* crystalline MoRe in contact with a-HfO2, with 7 O/nm² at the interface: ML-r2SCAN meta-GGA (remark: a learned potential made the glass; this method failed a lab check) effective work function of the metal on the dielectric 4.79 eV
* crystalline Cr3Nb in contact with a-HfO2, with 4.5 O/nm² at the interface: ML-r2SCAN meta-GGA (remark: a learned potential made the glass; this method failed a lab check) effective work function of the metal on the dielectric 4.09 eV
* Zr3Si on amorphous SiO2: ML-r2SCAN meta-GGA (remark: a learned potential made the glass; this method failed a lab check) effective work function of the metal on the dielectric 3.70 eV
* Ir3Tc in contact with a-HfO2: ML-r2SCAN meta-GGA (remark: a learned potential made the glass; this method failed a lab check) effective work function of the metal on the dielectric 4.59 eV
* Au3Pt in contact with a-HfSiO4: ML-r2SCAN meta-GGA (remark: a learned potential made the glass; this method failed a lab check) effective work function of the metal on the dielectric 5.27 eV
* Zn3Ta in contact with a-HfO2: ML-r2SCAN meta-GGA (remark: a learned potential made the glass; this method failed a lab check) effective work function of the metal on the dielectric 3.79 eV
* crystalline Nb3Ir on amorphous HfSiO4: ML-r2SCAN meta-GGA (remark: a learned potential made the glass; this method failed a lab check) effective work function of the metal on the dielectric 4.20 eV
* Os3Mn in contact with a-Al2O3, with 7 O/nm² at the interface: ML-r2SCAN meta-GGA (remark: a learned potential made the glass; this method failed a lab check) effective work function of the metal on the dielectric 5.71 eV
* Sc3Pd on amorphous SiO2: ML-r2SCAN meta-GGA (remark: a learned potential made the glass; this method failed a lab check) effective work function of the metal on the dielectric 3.33 eV
* crystalline Ta3HfC4 in contact with a-SiO2: ML-r2SCAN meta-GGA (remark: a learned potential made the glass; this method failed a lab check) effective work function of the metal on the dielectric 3.89 eV
* Sb3Mo in contact with a-HfO2: ML-r2SCAN meta-GGA (remark: a learned potential made the glass; this method failed a lab check) effective work function of the metal on the dielectric 4.63 eV
* Sb3Y on amorphous HfSiO4: ML-r2SCAN meta-GGA (remark: a learned potential made the glass; this method failed a lab check) effective work function of the metal on the dielectric 4.10 eV
* crystalline W3Ag in contact with a-HfO2: ML-r2SCAN meta-GGA (remark: a learned potential made the glass; this method failed a lab check) effective work function of the metal on the dielectric 4.03 eV
* PbPt on amorphous Al2O3 with 7 O/nm² between them: ML-r2SCAN meta-GGA (remark: a learned potential made the glass; this method failed a lab check) effective work function of the metal on the dielectric 5.41 eV
* Nb3In in contact with a-SiO2: ML-r2SCAN meta-GGA (remark: a learned potential made the glass; this method failed a lab check) effective work function of the metal on the dielectric 4.10 eV
* crystalline Ta3ZrC4 in contact with a-HfO2: ML-r2SCAN meta-GGA (remark: a learned potential made the glass; this method failed a lab check) effective work function of the metal on the dielectric 3.89 eV